Within ML-r2SCAN+U, La₄CuAl₃O₁₂ (space group R3̄c, rhombohedral) is found to have a formation energy of -3.33 eV/atom. Within ML-r2SCAN, Y₂ZrVIr₂Cu₃ (space group Amm2, orthorhombic) is found to have a formation energy of -0.46 eV/atom. Within ML-r2SCAN, Cu₄Ni₆B₅ (space group Ccc2, orthorhombic) is found to have a formation energy of -0.15 eV/atom. Within ML-r2SCAN, CaYAuSe₃ (space group Cmcm, orthorhombic) is found to have a formation energy of -1.61 eV/atom.